Li$_{2}$Mg$_{2}$S$_{3}$O$_{12}$ (space group Pbcn, No. 60), nitrogen incorporated on the oxygen sublattice | ML-HSE06 hybrid DFT (remark: further charges may be stable) | acceptor ionization energy (1-/0) 3.01 eV
BaY2Si2O7F2 (space group P-1), Mg on Y's site | ML-HSE06 hybrid DFT (remark: further charges may be stable) | acceptor ionization energy (1-/0) 0.89 eV
GaBi$_{7}$Si$_{8}$O$_{28}$ (space group C2, No. 5), native oxygen interstitial | ML-HSE06 hybrid DFT (remark: further charges may be stable) | acceptor ionization energy (1-/0) 1.36 eV
AlKCs$_{2}$P$_{2}$ (space group Ibam, No. 72), potassium vacancy | ML-r2SCAN+rVV10 with HSE06 band edges (remark: further charges may be stable) | acceptor ionization energy (1-/0) 0.31 eV
beryllium telluride (space group P6$_{3}$mc, No. 186), hydrogen in an interstitial position | ML-HSE06 hybrid DFT (remark: further charges may be stable) | acceptor ionization energy (1-/0) 0.74 eV
CsSiAsTe (space group P$\bar{1}$, No. 2), antisite cesium on the arsenic sublattice | ML-DD-RSH-CAM (remark: further charges may be stable) | acceptor ionization energy (1-/0) 1.66 eV
silicon nitride (space group P31c, No. 159), aluminum incorporated on the silicon sublattice | ML-DD-RSH-CAM (remark: further charges may be stable) | acceptor ionization energy (1-/0) 1.41 eV
ordered In$_{0.5}$Al$_{0.5}$N (space group I$\bar{4}$2d, No. 122), phosphorus incorporated on the nitrogen sublattice | ML-r2SCAN with HSE06 band edges (remark: further charges may be stable) | acceptor ionization energy (1-/0) 3.31 eV
Na$_{2}$Te$_{3}$ (space group Cmc2$_{1}$, No. 36), hydrogen in an interstitial position | ML-HSE06 hybrid DFT (remark: further charges may be stable) | acceptor ionization energy (1-/0) 0.79 eV
In$_{2}$Sc$_{4}$O$_{9}$ (space group P$\bar{3}$c1, No. 165), nitrogen incorporated on the oxygen sublattice | ML-r2SCAN with HSE06 band edges (remark: further charges may be stable) | acceptor ionization energy (1-/0) 2.20 eV
phosphorus pentoxide (space group Pnma, No. 62), carbon incorporated on the oxygen sublattice | ML-DD-RSH-CAM (remark: further charges may be stable) | acceptor ionization energy (1-/0) 6.36 eV
CdMg$_{5}$O$_{6}$ (space group C2/m, No. 12), lithium incorporated on the cadmium sublattice | ML-r2SCAN with HSE06 band edges (remark: further charges may be stable) | acceptor ionization energy (1-/0) 0.71 eV
SnBeAg$_{2}$S$_{4}$ (space group I$\bar{4}$, No. 82), manganese incorporated on the tin sublattice | ML-r2SCAN with HSE06 band edges (remark: further charges may be stable) | acceptor ionization energy (1-/0) 0.90 eV
Na2AuSb (space group Cmcm), Mo on Sb's site | ML-HSE06 hybrid DFT (remark: further charges may be stable) | acceptor ionization energy (1-/0) 0.56 eV
V3UI3Br9 (space group P21, #4), Se atom occupying an I lattice site | ML-r2SCAN+rVV10 with HSE06 band edges (remark: further charges may be stable) | acceptor ionization energy (1-/0) 1.10 eV
Ce$_{2}$RbSbS$_{8}$ (space group Cm, No. 8), cerium vacancy | ML-r2SCAN+rVV10 with HSE06 band edges (remark: further charges may be stable) | acceptor ionization energy (1-/0) 0.70 eV